Machine-learning estimates, not calculations

Task: estimate the ML-predicted HSE06 result for the In_Hf-Y_Hf pair in m-HfO2.
Answer: pair binding energy (In_Hf(+1) + Y_Hf(0) → In_Hf–Y_Hf(+1)) 0.99 eV